Estimates for ideal, clean interfaces

WO3(010) with a Rh(001) overlayer
functional: surrogate r²SCAN+rVV10
remark: this method failed a lab check: a work of adhesion's change between two substrates
work of separation: 0.94 J/m²

cubic FeRh(111)/hexagonal Tc(0001)
functional: surrogate r²SCAN+rVV10
work of separation: 4.39 J/m²

cubic BaNbO3(100)/orthorhombic PdSe2(001)
functional: surrogate r²SCAN+rVV10
remark: this method failed a lab check: work of separation
work of separation: 1.35 J/m²

fcc Rh(111)/MAX-phase V2GaC(0001)
functional: surrogate r²SCAN+rVV10
work of separation: 6.29 J/m²

Pnma Cr3C2(100) on Pm-3m CsPbCl3(110)
functional: surrogate r²SCAN+rVV10
remark: this method failed a lab check: work of separation
work of separation: 1.31 J/m²

monoclinic NbSb2(10-1)/monoclinic CaGa4O7(100)
functional: surrogate r²SCAN+rVV10
remark: this method failed a lab check: work of separation
work of separation: 0.99 J/m²

fcc Al(111)/cubic Cs2SnCl6(111)
functional: surrogate r²SCAN+rVV10
remark: this method failed a lab check: work of separation
work of separation: 0.78 J/m²

CaCu5-type ThIr5(0001)/CsCl-type PrHg(110)
functional: surrogate r²SCAN+rVV10
work of separation: 3.96 J/m²

orthorhombic Ta5B6(010)/rock-salt NdTe(100)
functional: surrogate r²SCAN+rVV10
work of separation: 2.45 J/m²

hexagonal Nb4AlC3(0001)/wurtz-stannite Cu2ZnSiS4(010)
functional: surrogate r²SCAN+rVV10
remark: this method failed a lab check: work of separation
work of separation: 1.87 J/m²

fcc Pd(100)/cubic TbHg(100)
functional: surrogate r²SCAN+rVV10
work of separation: 4.42 J/m²

tetragonal Pd4Se(001)/rhombohedral SnSb2Te4(0001)
functional: surrogate r²SCAN+rVV10
remark: this method failed a lab check: work of separation
work of separation: 1.88 J/m²

F-43m CuCl(100) on P-1 HfZrO4(001) [baddeleyite (001)]
functional: surrogate r²SCAN+rVV10
work of separation: 0.93 J/m²

Ca-ended CaZrO3(010) with a Hf(0001) overlayer
functional: surrogate r²SCAN+rVV10
remark: this method failed a lab check: a work of adhesion's change between two substrates
work of separation: 1.78 J/m²

P4/mmm MnPt(110) on I4/mmm Pt2Si(112)
functional: surrogate r²SCAN+rVV10
work of separation: 3.48 J/m²

fcc Ag(100)/monoclinic Pb2O3(10-1)
functional: surrogate r²SCAN+rVV10
remark: this method failed a lab check: work of separation
work of separation: 1.36 J/m²

δ-NbN(100)/tetragonal K2MgH4(001)
functional: surrogate r²SCAN+rVV10
remark: this method failed a lab check: work of separation
work of separation: 0.58 J/m²

Ca-ended CaZrO3(010) with a NiAl(110) overlayer
functional: surrogate r²SCAN+rVV10
remark: this method failed a lab check: a work of adhesion's change between two substrates
work of separation: 1.24 J/m²

L12 CuAu3(110)/hexagonal Ti(10-10)
functional: surrogate r²SCAN+rVV10
work of separation: 4.14 J/m²

tetragonal W5Si3(101)/orthorhombic W2C(010)
functional: surrogate r²SCAN+rVV10
work of separation: 5.47 J/m²

zinc-blende ZnTe(110)/cubic C(110)
functional: surrogate r²SCAN+rVV10
work of separation: 1.53 J/m²

Fd-3m ScNi2(100) on R3m Ga3PO7(11-20)
functional: surrogate r²SCAN+rVV10
remark: this method failed a lab check: work of separation
work of separation: 4.1 J/m²

Pd2Si(10−11) with a Pd(001) overlayer
functional: surrogate r²SCAN+rVV10
remark: this method has passed no lab check, and failed one on pairs that react
work of separation: 3.49 J/m²

P4/mmm FePt(001) on Im-3m Ta(110)
functional: surrogate r²SCAN+rVV10
work of separation: 6.02 J/m²